Q: What does ML-DFT-r2SCAN give for amorphous 68.4BaO–31.6Ta2O5 (mol%) (remark: a learned potential made the glass)?
A: The εs is 13.8.

Task: estimate the ML-DFT-r2SCAN result for a neutral germanium-site vacancy in Hf3GeC2 (P63/mmc) (Ge-rich).
Answer: formation energy E_f 2.08 eV

Q: What does ML-DFT-r2SCAN give for Er4Sb3 (100) (I-43d)?
A: The surface energy σ is 0.98 J/m^2.

Q: What does ML-r2SCAN with HSE06 band edges give for Br on Se's site in YSc3Se6 (P21/m) (remark: further charges may be stable)?
A: The (+1/0) CTL above the VBM is 1.12 eV.

Q: What does ML-TASK give for Hf2InAs (P63/mmc)?
A: The predicted E_gap is 0.00 eV.

Q: What does ML-r2SCANh give for K2TiSe3 (Cmc21)?
A: The predicted E_gap is 1.99 eV.

Q: What does ML-DFT-r2SCAN give for Ca3MgZn3 (P21/m)?
A: The E_f is -0.20 eV per atom.

Task: estimate the ML-DFT-r2SCAN result for TiNb5C4 (R-3m).
Answer: K0 241 GPa